Estimates, from a fitted model

For each compound: ML-estimated Debye temperature [K]; ML-estimated rigidity modulus [GPa]
Ta4Re2Se8 is 200, 39.5
YNi4O12 is 490, 61
ZrSe is 350, 66
BPtSi is 340, 76
Mg4Ni7P6 is 430, 66
PrPd5Rh is 290, 57
Ga0.45Mo0.55 is 430, 100
Mg2Si2Ir is 390, 69
Nb0.4Ta0.6 is 250, 55
GaNi2Ge is 270, 35.4
Cu1.84Ca0.16Re2O7 is 360, 53
Re7Sc3 is 280, 72
Sc3Ni is 290, 24.1
Cr0.95Li0.05Sb is 320, 52
Sr9ZnSn4PdO20 is 440, 62
LuGe2Pd5 is 240, 42.0
Eu2Ge5Rh3 is 260, 47.0
TmHfMgVNb is 240, 38.2
Br5Ga2P is 140, 7.8
LaPdSn2 is 230, 30.5
Tl3Co is 130, 18.0
Mg4.99B0.01Rh2 is 350, 33.4
SrHf3AlN is 280, 63
Ba2Te0.61HgS6W0.39 (I4/m, No. 87) is 190, 15.8